Surrogate-model predictions

Task: estimate the estimated DFT-HSE06 result for the carbon-potassium pair (C_i–K_i) in zinc-blende Si0.5Ge0.5 (atomically ordered alloy).
Answer: Eb for neutral pair from neutral constituents (energy released on pairing) 1.13 eV

Task: estimate the surrogate DFT-HSE06 result for the silicon-strontium pair (Si_O–Sr_Hf) in ferroelectric orthorhombic HfO2.
Answer: Eb for (Si_O–Sr_Hf)^3- formed from Si_O^- + Sr_Hf^2- (energy released on pairing) 0.02 eV

Task: estimate the ML-DFT-HSE06 result for C on N's site next to In on Al's site in wurtzite AlN [P63mc].
Answer: Eb for (C_N–In_Al)^+ formed from C_N^+ + In_Al^0 (energy released on pairing) 0.32 eV

Task: estimate the ML-DFT-HSE06 result for C on As's site next to Ca on Ga's site in zinc-blende GaAs [F-43m].
Answer: Eb for (C_As–Ca_Ga)^2- formed from C_As^- + Ca_Ga^- (energy released on pairing) -0.04 eV

Q: What does ML-DFT-HSE06 give for the tantalum-chlorine pair (Ta_La–Cl_i) in rhombohedral LaAlO3 [No. 167]?
A: The Eb for neutral pair from neutral constituents (energy released on pairing) is 2.32 eV.

Task: estimate the ML-predicted DFT-HSE06 result for the lanthanum-hydrogen pair (La_In–H_i) in cubic InP [No. 216].
Answer: Eb for (La_In–H_i)^- formed from La_In^0 + H_i^- (energy released on pairing) 0.25 eV

Task: estimate the ML-DFT-HSE06 result for S on Se's site next to a vacancy of W in 2H-WSe2 [P63/mmc].
Answer: Eb for Fermi energy at the conduction band edge (energy released on pairing) 0.31 eV

Task: estimate the ML-predicted DFT-HSE06 result for the chromium-fluorine pair (Cr_i–F_i) in diamond cubic Si [No. 227].
Answer: Eb for neutral pair from neutral constituents (energy released on pairing) 1.73 eV

Task: estimate the ML-DFT-HSE06 result for Ga on N's site next to interstitial Be in wurtzite GaN [P63mc].
Answer: Eb for (Ga_N–Be_i)^6+ formed from Ga_N^4+ + Be_i^2+ (energy released on pairing) -2.33 eV

Task: estimate the surrogate DFT-HSE06 result for the indium-cobalt pair (In_B–Co_i) in cubic BAs [No. 216].
Answer: Eb for (In_B–Co_i)^+ formed from In_B^0 + Co_i^+ (energy released on pairing) 0.08 eV

Task: estimate the surrogate DFT-HSE06 result for the calcium-rhenium pair (Ca_Hf–Re_Zr) in ordered Hf0.5Zr0.5O2 [No. 7] (atomically ordered alloy).
Answer: Eb for neutral pair from neutral constituents (energy released on pairing) 5.04 eV

Q: What does estimated DFT-HSE06 give for the indium-potassium pair (In_Al–K_Al) in α-Al2O3?
A: The Eb for (In_Al–K_Al)^2+ formed from In_Al^0 + K_Al^2+ (energy released on pairing) is 0.19 eV.

Q: What does ML-estimated DFT-HSE06 give for the lanthanum-sodium pair (La_Hf–Na_Si) in hafnon (HfSiO4)?
A: The Eb for (La_Hf–Na_Si)^2- formed from La_Hf^- + Na_Si^- (energy released on pairing) is 0.21 eV.

Q: What does ML-predicted DFT-HSE06 give for the indium-phosphorus pair (In_Sn–P_O) in romarchite (SnO)?
A: The Eb for neutral pair from neutral constituents (energy released on pairing) is 0.49 eV.

Q: What does ML-estimated DFT-HSE06 give for the carbon-carbon pair (C_O–C_O) in rutile GeO2 [No. 136]?
A: The Eb for Fermi energy at the conduction band edge (energy released on pairing) is -0.08 eV.

Q: What does estimated DFT-HSE06 give for C on O's site next to Zn on Zr's site in monoclinic ZrO2 [P21/c]?
A: The Eb for (C_O–Zn_Zr)^4+ formed from C_O^6+ + Zn_Zr^2- (energy released on pairing) is 3.83 eV.